Machine-learning estimates, not calculations

Formula, Space group, System, Functional, Migration barrier [eV]
orthorhombic yttrium fluoride, "Pnma, no. 62", "germanium interstitial migration, charge state 0", surrogate r²SCAN, 0.75